Calculated results with some random noise added

As_i migration in polar orthorhombic hafnium dioxide (charge state +5) was studied in approximate HSE, where its migration barrier height along [0 0 1] equals 2.68 eV.